Estimated by a model fitted to DFT

- titanium disilicide (010) (Cmcm) on TiGa<sub>3</sub>(101): ML-r²SCAN+rVV10 interface separation energy 3.1 J m⁻²
- rhombohedral germanium telluride (11-20) on KTbS<sub>2</sub>(10-14): ML-r²SCAN+rVV10 interface separation energy 0.4 J m⁻²
- I4/m Nb5Te4(100) on P4/nmm LiOH(001): ML-r²SCAN+rVV10 (remark: this method failed a lab check: work of separation) interface separation energy 0.1 J m⁻²
- V<sub>6</sub>Si<sub>5</sub>(010) on hafnium oxide (010) (Pbca): ML-r²SCAN+rVV10 (remark: this method failed a lab check: work of separation) interface separation energy 2.3 J m⁻²